Surrogate-model predictions

We ran ML-predicted r2SCAN+rVV10 on ZrNi3 (0001) [P6_3/mmc] deposited on Ni (111) [Fm-3m] and found that its W_sep is 4.29 J m-2. We ran ML-predicted r2SCAN+rVV10 on P63/mmc Ru(10-10) on Fm-3m Ag(110) and found that its W_sep is 2.88 J m-2.